* N4Nb2Sr (#9): ML-r2SCAN B/G ratio 1.92
* CaMnPF (P4/nmm), (111) surface: ML-r2SCAN directionally averaged tensile surface stress 0.71 N/m
* cubic BAs(110)/orthorhombic PtSi(011) stack: ML-r2SCAN+rVV10 shortest interfacial contact distance 2.01 Å
* CrF4Fr (#189): ML-r2SCAN+U B/G ratio 1.77
* GaN2TiV2 (#156): ML-r2SCAN energy advantage of parallel spin alignment over the best alternative arrangement -29 meV per magnetic atom
* Co2Li2MgS7Zr (#194): ML-r2SCAN shifted to the HSE06 gap direct contribution to the absorption coefficient at 589 nm 4.8 per μm
* As2Au2O12Pb2Si (#146): ML-r2SCAN + SOC CB spin-splitting coefficient α 0.1765 eV Å
* Co2PtTe6 (P-31m): ML-r2SCAN interband ε2 at 5 eV 5.70
* B4Fe5Mg3O16 (#39): ML-r2SCAN+U shifted to the HSE06 gap optical birefringence at 589 nm 0.193
* Hg4AsGeS2 (Cmcm): ML-r2SCAN energy of the lowest-lying plasmon 12.2 eV
* In3Mn2Ni2O12Sn (#15): ML-r2SCAN+U total magnetic moment per atom 0.229 μB/atom
* ZnInAlTeSe3 (P1), at 300 K: ML-r2SCAN+rVV10 lattice thermal diffusivity 4.0 mm²/s
* Cl7Nb3Se5 (#11), absolute temperature 300 K: ML-r2SCAN+rVV10 κ_lat 2.12 W/mK
* Ir2Ni6V (#12): ML-r2SCAN R(633 nm) 70.1 %
* ClMn2O9Pr (#57): ML-r2SCAN ΔHf (incl. SOC) -1.61 eV/atom
* Ag3InRb2 (#51): ML-r2SCAN reflectance R(λ_dip) 55.5 %
* CaPtSb8Ti5 (#225): ML-r2SCAN+rVV10 interband ε2 at 2 eV 16.8
* BeN6Zr5 (#12): ML-r2SCAN R(633 nm) 79.9 %
* CaRuSiSe5 (Pnma): ML-r2SCAN CB1–CB2 separation 0.01 eV
* GeScSi6 (#123): ML-r2SCAN λ_dip (reflectance) 557 nm
* CaMg3Al4Ag4F24 (P42nm): ML-r2SCAN max. shear d coefficient 1.91 pC/N
* FeN2Na4 (#2): ML-r2SCAN shifted to the HSE06 gap threshold energy for direct absorption of 10 per micrometer 2.40 eV
* Al2InO6Sc (#146): ML-r2SCAN total magnetic moment per atom 0.000 μB/atom
* Co17FeGeSc6Si8 (#216): ML-r2SCAN root-mean-square Fermi velocity 2.96 ×10⁵ m/s